Estimates, from a fitted model

Columns: ML-estimated highest optical mode frequency [wavenumbers]; ML-estimated volume per atom [Å³]
Zn3Cr6Co3B2O18: 943 9.9
BaO3S2: 920 18.0
Sc0.6Y0.4N: 561 12.5
Cd5Ge3Pd6O17: 698 12.7
beryllium monohydride (BeH): 1660 7.6
Cd2SiS4: 534 23
CuH3O5P: 3474 9.6
In(HO)3: 3430 8.9